Approximate values from a learned model for known or invented materials (not calculations).

crystal & symmetry & theory & bulk modulus [GPa] \\
\hline
tetragonal SrCu$_2$ZnGe & I-4m2 & ML-r2SCAN & 72 \\